Properties predicted by machine learning for real and hypothetical materials (not first-principles results).

aluminum nitride (AlN) in P6$_{3}$mc, magnesium substituting for aluminum (MgAl), in the growth that favours it most by ML-r2SCAN with HSE06 band edges (remark: further charges may be stable) -> formation energy for E$_{F}$ in the middle of the band gap 0.5 eV
RaMg2Zr2O7 in I4/mmm by ML-r2SCAN -> m$_{h}$* 2.0 mₑ
Mg$_{4}$Nb$_{2}$P$_{9}$Se$_{2}$S in Pmmn, (0 1 1) face by ML-RPBE -> RPBE adsorption energy of H -0.3 eV
amorphous Si$_{27.1}$La$_{9.2}$B$_{3.6}$O$_{33.7}$N$_{26.5}$ by ML-r2SCAN with HSE06's shift (remark: a learned potential made the glass; this method failed a lab check) -> predicted Tauc gap 4.7 eV
ScGaO$_{3}$ in P6$_{1}$ by ML-r2SCAN, quasi-harmonic to first order -> α$_{V}$/3 at 300 K (r2SCAN) 5 ppm/K
Zn$_{3}$AlN in Pm$\bar{3}$m, (2 2 1) face by ML-r2SCAN -> E$_{surf}$ 0.7 J m⁻²
BaSnGe$_{3}$O$_{9}$ in P$\bar{6}$c2, temperature: 300 by ML-r2SCAN -> isotropic average of the lattice thermal conductivity tensor at 300 K without isotopic disorder (phonon Boltzmann equation, r2SCAN meta-GGA) 2.6 W/m·K
Fm-3m CeO2(111) on Fddd Ag2SO4(001) by ML-r2SCAN+rVV10 (remark: this method failed a lab check) -> ideal work of separation (W$_{sep}$) 0.9 J m⁻²
GdSc$_{3}$O$_{6}$ in Pbca, (1 1 0) face by ML-r2SCAN -> E$_{surf}$ 1.4 J m⁻²
Sr2LaPaO6 in P21/c, neutral La vacancy, La-rich by ML-r2SCAN -> formation energy 12.4 eV
Y(0001) bonded to SrMoO$_{4}$(112) by ML-r2SCAN+rVV10 (remark: this method failed a lab check) -> separation work 2.5 J m⁻²
In$_{2}$Si in Fm$\bar{3}$m by ML-r2SCAN -> formation energy from the elements 0.2 eV/atom
Sr(001) on LaAlO3(11−20) (rhombohedral perovskite structure) by ML-r2SCAN+rVV10 with HSE06 band edges -> n-type barrier height 0.6 eV
titanium (Ti) in P6$_{3}$/mmc, dilute-limit Sc incorporation by ML-r2SCAN -> E$_{sol}$ relative to the pure solute element 0.4 eV
Ba$_{2}$CaSi$_{2}$O$_{7}$ in P$\bar{4}$2$_{1}$m, at 300 K by ML-r2SCAN -> lattice contribution to thermal conductivity in the isotopically pure limit 2.5 W/m·K
BaTi(CO$_{3}$)I$_{2}$ in P6$_{3}$ by ML-r2SCAN+U and HSE06 -> static relative permittivity 10